{"formula": "fluorite-type PtIn2(110)/hexagonal AlN(10-10) interface", "xc": "ML-r2SCAN+rVV10 with HSE06 band edges", "remark": "this method failed a lab check", "φBp [eV]": 2.56}
{"formula": "hexagonal Nb5N6(0001)/rhombohedral Ag3AsSe3(11-20) interface", "xc": "ML-r2SCAN+rVV10 with HSE06 band edges", "remark": "this method failed a lab check", "φBp [eV]": 0.59}